# ML estimates

Calculations on Pr₂SiO₄TeN₂ [No. 2] with ML-r2SCAN meta-GGA yield a largest gap in the phonon spectrum of 199 cm⁻¹.
With ML-r²SCAN+rVV10, we obtain for ErSI [No. 59] a largest gap in the phonon spectrum of 38 cm⁻¹.
Calculations on Ba₂GeSe₄ [No. 40] with ML-r²SCAN+rVV10 yield a largest gap in the phonon spectrum of 43 cm⁻¹.
With ML-r2SCAN meta-GGA, we obtain for ordered Hf₀.₅Ti₀.₅N [No. 194] a largest gap in the phonon spectrum of 141 cm⁻¹.
With ML-r²SCAN+rVV10, we obtain for NdCsTe₂ [No. 166] a largest gap in the phonon spectrum of 2 cm⁻¹.
With ML-r2SCAN meta-GGA, we obtain for C₉H₁₁NOS [No. 2] a largest gap in the phonon spectrum of 1287 cm⁻¹.
Calculations on La2YTaO7 [Imma] with ML-r2SCAN meta-GGA yield a largest gap in the phonon spectrum of 43 cm⁻¹.
Calculations on MnAg₂TeO₆ [No. 146] with ML-r²SCAN+U yield a largest gap in the phonon spectrum of 48 cm⁻¹.
Calculations on Mn₃IrSe₈ [No. 166] with ML-r²SCAN+rVV10 yield a largest gap in the phonon spectrum of 14 cm⁻¹.
Calculations on CdC₄As₂H₄Cl₂ [No. 12] with ML-r²SCAN+rVV10 yield a largest gap in the phonon spectrum of 1690 cm⁻¹.
Calculations on MoFeB [Pnma] with ML-r2SCAN meta-GGA yield a largest gap in the phonon spectrum of 120 cm⁻¹.
Calculations on TaAg₃S₄ [No. 215] with ML-r2SCAN meta-GGA yield a largest gap in the phonon spectrum of 118 cm⁻¹.
Calculations on BiCo₃Al₄SeO₁₅ [No. 2] with ML-r²SCAN+U yield a largest gap in the phonon spectrum of 5 cm⁻¹.
With ML-r2SCAN meta-GGA, we obtain for Sr2FeH6 [Fm-3m] a largest gap in the phonon spectrum of 545 cm⁻¹.
With ML-r2SCAN meta-GGA, we obtain for Ca2BiZrIr6 [R3] a largest gap in the phonon spectrum of 8 cm⁻¹.
With ML-r2SCAN meta-GGA, we obtain for Ac₂O₃ [No. 63] a largest gap in the phonon spectrum of 1 cm⁻¹.
With ML-r2SCAN meta-GGA, we obtain for Na₂Mg₂H₁₀RuAu₂ [No. 225] a largest gap in the phonon spectrum of 711 cm⁻¹.
Calculations on InS₃H₃ [No. 176] with ML-r2SCAN meta-GGA yield a largest gap in the phonon spectrum of 2322 cm⁻¹.
Calculations on ZrNi₂Ba₂S₅ [No. 12] with ML-r2SCAN meta-GGA yield a largest gap in the phonon spectrum of 15 cm⁻¹.
With ML-r²SCAN+rVV10, we obtain for AlMgNaAs₂ [No. 10] a largest gap in the phonon spectrum of 16 cm⁻¹.
With ML-r2SCAN meta-GGA, we obtain for Au₁₆V₂₁Ta₃ [No. 140] a largest gap in the phonon spectrum of 9 cm⁻¹.
Calculations on GeRe₂O₆ [No. 162] with ML-r2SCAN meta-GGA yield a largest gap in the phonon spectrum of 37 cm⁻¹.
Calculations on GaB3P4 [P-43m] with ML-r2SCAN meta-GGA yield a largest gap in the phonon spectrum of 74 cm⁻¹.
With ML-r²SCAN+rVV10, we obtain for PbRb₄O₃ [No. 10] a largest gap in the phonon spectrum of 86 cm⁻¹.